Machine-learning estimates, not calculations

| crystal | functional | remark | result |
|---|---|---|---|
| P63/mmc NiSb(0001) on Fm-3m Ir(110) | ML-predicted r²SCAN+rVV10 | - | work of separation per unit area 4.43 J/m^2 |
| cubic SrTiO3(110) on tetragonal Si3Ge(112) [diamond structure (110)] | ML-predicted r²SCAN+rVV10 | - | work of separation per unit area 1.92 J/m^2 |
| monoclinic Al2O3(100) on cubic MgS(100) | ML-predicted r²SCAN+rVV10 | - | work of separation per unit area 0.35 J/m^2 |
| Pm-3m TiRe(111) on Pm-3n Nb3Sn(111) | ML-predicted r²SCAN+rVV10 | - | work of separation per unit area 6.29 J/m^2 |
| cubic TiC(100) on cubic PbS(111) | ML-predicted r²SCAN+rVV10 | this method failed a lab check: work of separation | work of separation per unit area 0.56 J/m^2 |
| Fm-3m CoSi2(111) on I4/mmm NbGa3(101) | ML-predicted r²SCAN+rVV10 | - | work of separation per unit area 2.92 J/m^2 |
| Li(110) on Mo-ended SrMoO3(001) (cubic perovskite structure) | ML-predicted r²SCAN+rVV10 | this method has passed no lab check, and failed one on pairs that react | interface separation energy 1.7 J/m^2 |
| Im-3m V(111) on Fm-3m Rb2SnCl6(111) | ML-predicted r²SCAN+rVV10 | this method failed a lab check: work of separation | work of separation per unit area 2.09 J/m^2 |
| cubic TiRu(100) on orthorhombic PtGe2(110) | ML-predicted r²SCAN+rVV10 | - | work of separation per unit area 3.7 J/m^2 |
| cubic ThTe(111) on orthorhombic Li2PdO2(011) | ML-predicted r²SCAN+rVV10 | this method failed a lab check: work of separation | work of separation per unit area 2.39 J/m^2 |
| cubic CoSi2(111) on tetragonal Hf2Ge(101) | ML-predicted r²SCAN+rVV10 | - | work of separation per unit area 3.34 J/m^2 |
| hexagonal Re(10-11) on orthorhombic SrCaGe(100) | ML-predicted r²SCAN+rVV10 | this method failed a lab check: work of separation | work of separation per unit area 1.5 J/m^2 |
| hexagonal YSi2(10-10) on cubic Au(111) | ML-predicted r²SCAN+rVV10 | - | work of separation per unit area 2.22 J/m^2 |
| Cmcm ZrSi(010) on P63/mmc Ru(10-11) | ML-predicted r²SCAN+rVV10 | - | work of separation per unit area 5.02 J/m^2 |
| trigonal Ti2O(10-10) on hexagonal LaZn5(10-10) | ML-predicted r²SCAN+rVV10 | - | work of separation per unit area 3.32 J/m^2 |
| orthorhombic Ti3B4(001) on tetragonal In(101) | ML-predicted r²SCAN+rVV10 | - | work of separation per unit area 2.64 J/m^2 |
| orthorhombic Co2Si(001) on rhombohedral GeTe(11-20) | ML-predicted r²SCAN+rVV10 | this method failed a lab check: work of separation | work of separation per unit area 2.22 J/m^2 |
| cubic SrO(100) on cubic MgSc2S4(110) | ML-predicted r²SCAN+rVV10 | - | work of separation per unit area 0.82 J/m^2 |
| I41md NbP(001) on P6422 TaSi2(0001) | ML-predicted r²SCAN+rVV10 | - | work of separation per unit area 4.8 J/m^2 |
| monoclinic Y2S3(10-1) on rhombohedral KNO3(11-20) | ML-predicted r²SCAN+rVV10 | - | work of separation per unit area 0.63 J/m^2 |
| Fm-3m Rh(111) on I4/mmm NbPd3(101) | ML-predicted r²SCAN+rVV10 | - | work of separation per unit area 5.43 J/m^2 |
| I-4 Zr3Te(100) on Pnma Pd3B(001) | ML-predicted r²SCAN+rVV10 | - | work of separation per unit area 3.26 J/m^2 |
| cubic TbHg(111) on orthorhombic Pd2B(010) | ML-predicted r²SCAN+rVV10 | - | work of separation per unit area 3.07 J/m^2 |
| tetragonal TiH2(101) on cubic Pd(100) | ML-predicted r²SCAN+rVV10 | - | work of separation per unit area 3.8 J/m^2 |
| cubic TbHg(111) on hexagonal BeO(0001)A | ML-predicted r²SCAN+rVV10 | this method failed a lab check: work of separation | work of separation per unit area 2.25 J/m^2 |
| hexagonal InN(10-10) on cubic HoN(100) | ML-predicted r²SCAN+rVV10 | - | work of separation per unit area 1.46 J/m^2 |
| monoclinic TaSe3(001) on tetragonal ZrSiS(001) | ML-predicted r²SCAN+rVV10 | - | work of separation per unit area 0.32 J/m^2 |
| trigonal CaO2H2(0001) on orthorhombic ScAlN2(010) [wurtzite (10-10)] | ML-predicted r²SCAN+rVV10 | - | work of separation per unit area 1.72 J/m^2 |
| trigonal ZrTe2(0001) on hexagonal Ti(0001) | ML-predicted r²SCAN+rVV10 | - | work of separation per unit area 1.95 J/m^2 |
| hexagonal Tm(0001) on cubic AlSb(100) | ML-predicted r²SCAN+rVV10 | this method failed a lab check: work of separation | work of separation per unit area 2.28 J/m^2 |
| I4/mmm NbGa3(001) on P6/mmm HfB2(0001) | ML-predicted r²SCAN+rVV10 | - | work of separation per unit area 4.64 J/m^2 |
| tetragonal CaHCl(001) on cubic MgO(100) | ML-predicted r²SCAN+rVV10 | - | work of separation per unit area 0.27 J/m^2 |